Estimates, from a fitted model

For each compound: ML-estimated Debye θ [K]; ML-estimated polycrystalline bulk modulus [gigapascals]; ML-estimated enthalpy of formation [eV per atom]
LiFeBi is 205, 48.8, -0.15
ZnCo is 401, 147, -0.11
La3Ni1.89Sn6.95Ge0.05 is 251, 76, -0.69
LaNiP is 317, 102, -1.25
Hf3.71Ge0.29 is 237, 114, -0.23
CdInAgSe3 is 168, 47.2, -0.55
Tm2CdTe4 is 162, 44.8, -1.24
Pb0.3Sn0.7Se0.37Te0.63 is 190, 44.9, -0.37
BaGa3Cu is 281, 58, -0.41
Au0.85Sn0.15 is 140, 128, -0.04
LaPdMg is 210, 59, -0.65
Ge2Mo2C3 is 499, 197, 0.04
Pb0.9Ba0.1S is 197, 48.1, -0.67
BaGd2O4 is 345, 106, -3.56
CaAu2Mg2 is 211, 64, -0.57
Ni2FSi is 398, 149, -1.10
Pr0.98Sb0.648As0.162Te1.21 is 220, 61, -1.35
Na4CdP14 is 296, 26.7, -0.30
Sb2Ho6Mn is 217, 63, -0.68
Ce0.58La0.42 is 133, 22.3, -0.06
cubic BaZrP (#198) is 254, 58, -1.04
tetragonal Sr2CuTe0.08W0.92O6 (#87) is 361, 140, -2.50
Co2TeO4 (Pnma) is 385, 99, -1.26
YGeSn is 284, 71, -0.70